Estimated by a model fitted to DFT

compound  space group  system  functional  binding energy of the complex for B$_{\mathrm{Hf}}$[-] + Y$_{\mathrm{Hf}}$[-] ⇌ (B$_{\mathrm{Hf}}$-Y$_{\mathrm{Hf}}$)[2-] (positive means attraction) [eV]
monoclinic HfO$_{2}$  #14  B$_{\mathrm{Hf}}$–Y$_{\mathrm{Hf}}$ complex  ML-predicted hybrid DFT (HSE06)  0.28